Surrogate-model predictions

BN in F-43m, Cr migration by the interstitial mechanism, zinc-blende, charge 0 by ML-predicted r²SCAN => migration barrier 2.2 eV
TiO2 in P42/mnm, F migration by the interstitial mechanism, rutile, charge -1 by ML-r²SCAN => migration barrier 0.57 eV
diamond-cubic germanium, vacancy-assisted diffusion of substitutional O on Ge sites, 2- charge state by surrogate r²SCAN => migration barrier 1.68 eV
zinc-blende gallium antimonide, Ruᵢ diffusion, 2+ charge state by surrogate r²SCAN => migration barrier 0.92 eV
SiC in F-43m, Fe migration by the vacancy mechanism, 3C, on C's site, paired with a vacancy of C, charge -1 by ML-r²SCAN => migration barrier 4.73 eV
garnet YAG, vacancy-assisted diffusion of substitutional S on O sites, 2+ charge state by ML-r²SCAN => migration barrier 1.83 eV
diamond-cubic silicon, vacancy-assisted diffusion of substitutional Re on Si sites, 2+ charge state by ML-HSE06 => migration barrier 2.13 eV
orthorhombic disilicon dinitride oxide, Cuᵢ diffusion, 2+ charge state by ML-predicted r²SCAN => migration barrier 0.43 eV
tetragonal zirconia, Hfᵢ diffusion, 2+ charge state by estimated HSE06 => migration barrier 2.3 eV
rock-salt magnesium oxide, Nbᵢ diffusion, 1+ charge state by surrogate r²SCAN => migration barrier 0.98 eV
fcc gold, vacancy-assisted diffusion of substitutional K on Au sites by ML-predicted r²SCAN => migration barrier 1.51 eV
wurtzite aluminum nitride, Reᵢ diffusion, 1+ charge state by surrogate r²SCAN => migration barrier 2.44 eV
bixbyite scandium oxide, Sᵢ diffusion, 2+ charge state by ML-predicted r²SCAN => migration barrier 1.66 eV
zinc-blende cadmium telluride, Brᵢ diffusion, 1+ charge state by ML-predicted r²SCAN => migration barrier 0.61 eV
monoclinic hafnium oxide, Nᵢ diffusion, 3+ charge state by estimated r²SCAN => migration barrier 1.84 eV
bulk 2H-molybdenum disulfide, Taᵢ diffusion, 5+ charge state by ML-estimated r²SCAN => migration barrier 1.55 eV
bixbyite indium oxide, Coᵢ diffusion, neutral charge state by ML-predicted r²SCAN => migration barrier 0.72 eV
ZnSe in F-43m, Cr migration by the interstitial mechanism, zinc-blende, charge +3 by estimated r²SCAN => migration barrier 1.2 eV
C54 titanium disilicide, vacancy-assisted diffusion of substitutional H on Si sites by ML-estimated r²SCAN => migration barrier 0.79 eV
CaF2 in Fm-3m, Nb migration by the vacancy mechanism, fluorite-type, on Ca's site, paired with a vacancy of Ca, charge -1 by ML-r²SCAN => migration barrier 2.41 eV
zinc-blende gallium phosphide, vacancy-assisted diffusion of substitutional F on P sites, 1- charge state by estimated r²SCAN => migration barrier 2.59 eV
ZnS in F-43m, Ga migration by the vacancy mechanism, zinc-blende, on S's site, paired with a vacancy of S, charge +1 by ML-r²SCAN => migration barrier 2 eV